Estimated by a model fitted to DFT

crystal & theory & remark & work of separation [J/m²] \\
\hline
orthorhombic NiSb₂(010) covered by cubic InTe(110) & estimated r2SCAN+rVV10 & - & 0.78 \\
cubic ZnSe(100) covered by orthorhombic Cr₃C₂(001) & estimated r2SCAN+rVV10 & this method failed a lab check: work of separation & 2.27 \\
Fm-3m NaI(110) on P213 RuSi(110) & estimated r2SCAN+rVV10 & - & 0.75 \\
cubic ZnCr₂O₄(100) covered by cubic V(100) & estimated r2SCAN+rVV10 & this method failed a lab check: work of separation & 3.71 \\